{"formula": "Sb₃Te₄", "sg": "R3̄m, #166", "xc": "ML-r2SCAN+rVV10", "bulk/shear modulus ratio": 2.75}
{"formula": "Pt(001) on BaWO4(101) (scheelite structure)", "xc": "ML-r2SCAN+rVV10", "interfacial spacing d [angstrom]": 2.27}
{"formula": "Ag₂LiYF₆", "sg": "Fm3̄m, #225", "xc": "ML-HSE06", "estimated direct band gap [eV]": 4.53}
{"formula": "Ni3GeV4O16", "sg": "P2/m", "xc": "ML-r2SCAN+U", "width of the magnon spectrum [meV]": 81}
{"formula": "AgWNbO6", "sg": "P-31c", "xc": "ML-r2SCAN", "r2SCAN-calculated gap in the absence of spin-orbit effects [eV]": 1.75}
{"formula": "LaW₆In₆", "sg": "Pba2, #32", "xc": "ML-r2SCAN", "longitudinal acoustic velocity [km s⁻¹]": 4.23}
{"formula": "Dy₃B₅As₄O₁₈", "sg": "Cm, #8", "xc": "ML-r2SCAN", "remark": "4f levels left out", "band-gap shift per unit pressure [meV/GPa]": -4}
{"formula": "Sc₃Mg₂Cu", "sg": "P4/mmm, #123", "xc": "ML-r2SCAN", "stiffness matrix element C33 [GPa]": 69}